Estimates, from a fitted model

Columns: ML-estimated room-temperature thermal conductivity [W/m·K]; ML-estimated elastic modulus [GPa]; ML-estimated T_m [K]; ML-estimated formation enthalpy [eV/atom]
Pb0.95Sr0.05O1.968 is 6.7 120 1344 -1.02
CsTl2I3 is 0.282 16 683 -0.98
MgTiSe3 is 1.22 70 1312 -1.30
Eu5(SiAs)2 is 1.27 69 1558 -1.06
KBr0.95I0.05 is 2.57 19 977 -2.02
CoTe2S2 is 2.54 100 964 -0.25